Properties predicted by machine learning for possibly hypothetical materials (not simulated directly):

formula	symmetry	case	functional	remark	result
LiCrZrS4	Imma, orthorhombic	(101) slab	ML-DFT (r2SCAN)	-	γ_surf 0.6 J/m²
interface of HgCdTe (Hg content 68.75%) with CdSTe (Te content 62.5%) on a (001) MgTe substrate	-	-	ML-HSE06 with spin–orbit coupling	this method failed a lab check	valence-band offset (Hg0.6875Cd0.3125Te minus CdS0.375Te0.625) 0.5 eV
CdZnTe2	Pna21, orthorhombic	(201) slab, from the bulk band edges	ML-hybrid DFT (HSE06)	-	ionization potential 5.7 eV
bcc Na(100) on a hexagonal SrCuAs(10-10) substrate	-	-	ML-r2SCAN+rVV10	this method failed a lab check	interfacial work of separation 0.8 J/m²